Estimates, from a fitted model

Table. ML-estimated a lattice parameter [Å].
LiK$_2$SbBr$_6$ (R$\bar{3}$m, rhombohedral) | 8.5
YbZnCo4 (F-43m) | 6.9
MnSrSi (P4/nmm, tetragonal) | 4.33
HfCu$_{3.75}$Zn$_{1.25}$ (F$\bar{4}$3m, cubic) | 6.9
CoRb$_6$Te$_4$ (P6$_3$mc, hexagonal) | 11.7
HfGeZr$_2$ (Fm$\bar{3}$m, cubic) | 6.6
Au$_{13}$Na (Fm$\bar{3}$c, cubic) | 8.5
Ba$_2$Ni$_{0.8}$Co$_{0.2}$OsO$_6$ (P$\bar{3}$m1, trigonal) | 6.21